Machine-learning estimates, not calculations

I4/mmm Ba2ZnN2(001) on P63mc AlN(10-10) / ML-r2SCAN+rVV10 / work of separation 1.66 J/m²
Fm-3m ErSb(100) on R-3m Bi2GeTe4(0001) / ML-r2SCAN+rVV10 (remark: this method failed a lab check: work of separation) / work of separation 0.43 J/m²
orthorhombic Cu2SnTe3 (010) covered by orthorhombic Ru2Si (010) / ML-r2SCAN+rVV10 / work of separation 1.89 J/m²
hexagonal TaSi2 (0001) covered by L12 ThRh3 (111) / ML-r2SCAN+rVV10 / work of separation 4.34 J/m²